Estimates for ideal, clean interfaces

* P63/mmc Ti3Al(20-21) on P63/mmc Ti2InN(0001): ML-estimated r2SCAN+rVV10 work of separation 4.45 J/m²
* tetragonal Cr5B3(001)/cubic CuCl(100) junction: ML-estimated r2SCAN+rVV10 (remark: this method failed a lab check: work of separation) work of separation 2.81 J/m²
* fcc Pt(111)/cubic antiperovskite Ca3PN(110) junction: ML-estimated r2SCAN+rVV10 (remark: this method failed a lab check: work of separation) work of separation 1.76 J/m²
* hcp Er(10-11)/tetragonal VNi3(101) junction: ML-estimated r2SCAN+rVV10 work of separation 4.19 J/m²
* hexagonal Ti(10-11)/CsCl-type TmTl(100) junction: ML-estimated r2SCAN+rVV10 work of separation 3.1 J/m²
* trigonal TiSe2(0001)/zinc-blende AlSb(110) junction: ML-estimated r2SCAN+rVV10 (remark: this method failed a lab check: work of separation) work of separation 0.31 J/m²
* scheelite-type CaZnF4(101)/tetragonal ZrO2(001) junction: ML-estimated r2SCAN+rVV10 work of separation 1.33 J/m²
* rhombohedral NiS(11-20)/cubic La(111) junction: ML-estimated r2SCAN+rVV10 work of separation 3.35 J/m²
* hexagonal NbN(10-12)/tetragonal V3B2(100) junction: ML-estimated r2SCAN+rVV10 work of separation 7.69 J/m²
* orthorhombic LaRh(010)/α-Pt2Si(101) junction: ML-estimated r2SCAN+rVV10 work of separation 2.51 J/m²
* I4/mcm CuAl2(110) on F-43m InP(111)A: ML-estimated r2SCAN+rVV10 (remark: this method failed a lab check: work of separation) work of separation 1.69 J/m²
* cubic MgPd(110)/rhombohedral RbLaSe2(10-14) junction: ML-estimated r2SCAN+rVV10 (remark: this method failed a lab check: work of separation) work of separation 0.91 J/m²